ML-r²SCAN gives FeIr on amorphous SiO2 (remark: a learned potential made the glass) a work of separation with slabs frozen at the interface geometry of 0.89 J m⁻².